Surrogate-model predictions

Task: estimate the ML-estimated HSE06 result for S at the Si position adjacent to Bi at the Si position (S_{Si}–Bi_{Si}) in zinc-blende Si0.5Ge0.5 [F-43m] (ordered alloy) (remark: shallow levels aren't counted).
Answer: (1-/0) defect level below the bottom of the conduction band 0.07 eV

Q: What does surrogate HSE06 give for the As vacancy adjacent to an As antisite on the Ga site (V_{As}–As_{Ga}) in GaAs (remark: shallow levels aren't counted)?
A: The (0/1+) defect level above the top of the valence band is 0.9 eV.

Task: estimate the ML-HSE06 result for Mg at the La position adjacent to Ga at the Al position (Mg_{La}–Ga_{Al}) in rhombohedral perovskite LaAlO3.
Answer: binding energy E_b for Ga_{Al}[1+] + Mg_{La}[1+] ⇌ (Ga_{Al}–Mg_{La})[2+] (energy released on pairing) 0.26 eV

Task: estimate the estimated HSE06 result for Pd on Si's site next to Zn on Si's site in diamond cubic Si [Fd-3m].
Answer: binding energy E_b for Fermi level at the conduction band minimum (energy released on pairing) 0.55 eV

Q: What does ML-predicted r2SCAN give for Nb migration by the vacancy mechanism in Al2O3 [R-3c] (corundum, on Al's site, paired with a vacancy of Al, charge -1)?
A: The migration barrier is 2.72 eV.

Q: What does ML-predicted HSE06 give for Sr at the Zn position adjacent to Cu at the Zn position (Sr_{Zn}–Cu_{Zn}) in ZnO (remark: shallow levels aren't counted)?
A: The (0/1+) defect level below the bottom of the conduction band is 2.3 eV.

Q: What does ML-estimated HSE06 give for Zr on Ca's site next to a vacancy of F in CaF2 [Fm-3m] (remark: shallow levels aren't counted)?
A: The (2-/1-) defect level above the top of the valence band is 9.21 eV.

Q: What does ML-estimated HSE06 give for the Ni interstitial adjacent to P at the N position (Ni_{i}–P_{N}) in GaN?
A: The binding energy E_b for P_{N}[0] + Ni_{i}[1+] ⇌ (P_{N}–Ni_{i})[1+] (energy released on pairing) is 0.26 eV.

Q: What does surrogate HSE06 give for the Ge vacancy adjacent to Mn at the Ge position (V_{Ge}–Mn_{Ge}) in rutile GeO2 (remark: shallow levels aren't counted)?
A: The (1+/2+) defect level above the top of the valence band is 0.52 eV.

Task: estimate the ML-HSE06 result for the Na interstitial adjacent to Be at the Zn position (Na_{i}–Be_{Zn}) in ZnTe.
Answer: binding energy E_b for neutral pair from neutral constituents (energy released on pairing) 0.06 eV

Q: What does ML-HSE06 give for Ta on Ti's site next to Zn on Ti's site in rutile TiO2 [P42/mnm] (remark: shallow levels aren't counted)?
A: The (1-/1+) defect level above the top of the valence band is 0.58 eV.

Q: What does ML-estimated HSE06 give for interstitial Ga diffusion in ZrSiO4 [I41/amd] (zircon-type, q = +3)?
A: The migration barrier is 0.31 eV.